Approximate values from a learned model for known or invented materials:

Compound, Functional, Remark, Result
"interface of In₀.₃₁₂₅Ga₀.₆₈₇₅As₀.₃₁₂₅Sb₀.₆₈₇₅ with Cd₀.₂₅Mg₀.₇₅S₀.₄₃₇₅Se₀.₅₆₂₅, pseudomorphic on InP(110)", ML-HSE06 + SOC, this method failed a lab check, conduction band discontinuity ΔEc (positive if higher in Cd₀.₂₅Mg₀.₇₅S₀.₄₃₇₅Se₀.₅₆₂₅) 0.17 eV
"interface of In₀.₂₅Ga₀.₇₅As₀.₆₂₅P₀.₃₇₅ with InGaAs (In fraction 0.3125), pseudomorphic on InP(001)", ML-HSE06 + SOC, this method failed a lab check, conduction band discontinuity ΔEc (positive if higher in In₀.₃₁₂₅Ga₀.₆₈₇₅As) -0.23 eV
"interface of GaAs with GaAsP (P fraction 0.4375), pseudomorphic on GaAs₀.₁₈₇₅P₀.₈₁₂₅(001)", ML-HSE06 + SOC, this method failed a lab check, conduction band discontinuity ΔEc (positive if higher in GaAs₀.₅₆₂₅P₀.₄₃₇₅) 0.14 eV
"interface of AlGaAs (Al fraction 0.3125) with GaAsP (P fraction 0.1875), pseudomorphic on GaAs(110)", ML-HSE06 + SOC, this method failed a lab check, conduction band discontinuity ΔEc (positive if higher in GaAs₀.₈₁₂₅P₀.₁₈₇₅) -0.18 eV